WSSe monolayer (S side down) supported on Tl(0001) by ML-r2SCAN+rVV10 => unrelaxed work of separation 0.5 J/m²
Zn<sub>4</sub>V<sub>2</sub>O<sub>9</sub> (P2<sub>1</sub>), Mo<sub>V</sub> defect by ML-r2SCAN with HSE06 band edges (remark: further charges may be stable) => transition level above valence band (+1/0) 3.2 eV
Fe5Si3 on Si(110), with segregated As by ML-r2SCAN with HSE06 band edges (remark: this method failed a lab check) => electron barrier 0.3 eV
Na<sub>5</sub>ReO<sub>6</sub> (C2/m), Vac<sub>Re</sub> defect by ML-r2SCAN with HSE06 band edges (remark: further charges may be stable) => transition level above valence band (+1/0) 2.3 eV
Na2H16C30Br8O9 (P21/c) by ML-r2SCAN+rVV10 => predicted band gap 2.2 eV
Ti<sub>8</sub>C<sub>2</sub>N (C2/m) by ML-r2SCAN, quasi-harmonic to first order => mean linear thermal expansion at 300 K by r2SCAN 6 10⁻⁶/K
film of Ga(010) on Mo<sub>2</sub>C(101) by ML-r2SCAN+rVV10 (remark: this method failed a lab check) => work of separation 3.0 J/m²
Li<sub>3</sub>NbO<sub>4</sub> (C2/c), (110) surface, from the bulk band edges by ML-r2SCAN meta-GGA => ionization potential 6.3 eV
amorphous Ge10Te66Se24 by ML-r2SCAN+rVV10 (remark: a learned potential made the glass) => formation energy 0.0 eV/atom
LiPN<sub>2</sub> (I-42d), (100) surface by ML-r2SCAN meta-GGA => ionization potential 5.4 eV
RhIrNiPt (R3m) by ML-r2SCAN meta-GGA => predicted band gap 0.0 eV
Ta<sub>13.4</sub>Hf<sub>10.4</sub>Al<sub>8.8</sub>O<sub>67.4</sub> glass by ML-r2SCAN+rVV10 (remark: a learned potential made the glass) => formation energy -3.3 eV/atom